ML-r2SCAN+rVV10 shifted to the HSE06 gap predicts that Am1 Cl6 Fr2 Na1 [Fm-3m] has an estimated absorption edge offset above Eg of 0.145 eV.
ML-r2SCAN shifted to the HSE06 gap gives H3 O2 [C2/c] an estimated absorption edge offset above Eg of 0.347 eV.
ML-r2SCAN shifted to the HSE06 gap gives O4 Pt1 Sn1 [Cmmm] an estimated absorption edge offset above Eg of 0.972 eV.
ML-r2SCAN+rVV10 shifted to the HSE06 gap gives As8 Hg1 Li3 Pb8 Rb4 [P1] an estimated absorption edge offset above Eg of 0.245 eV.